compound & symmetry & theory & remark & result \\
\hline
RaMg$_2$Bi$_2$ & P$\bar{3}$m1 & ML-r2SCAN and r2SCAN+rVV10 & - & static permittivity 16.4 \\
gallium nitride (10$\bar{1}$0)/YRh$_5$ interface & - & ML-r2SCAN with HSE06 band edges & this method failed a lab check & electron barrier 1.20 eV \\
Sr$_2$Ti$_2$O$_5$ & P4mm & ML-r2SCAN+U & without LO-TO splitting & top optical phonon 712 cm⁻¹ \\
Al$_x$Ga$_{1-x}$Sb (x = 0.125)/GaAs$_{1-x}$Sb$_x$ (x = 0.8125) interface on InAs$_{0.9375}$Sb$_{0.0625}$(001) & - & ML-HSE06 + spin-orbit coupling & this method failed a lab check & hole barrier from the first layer into the second -0.04 eV \\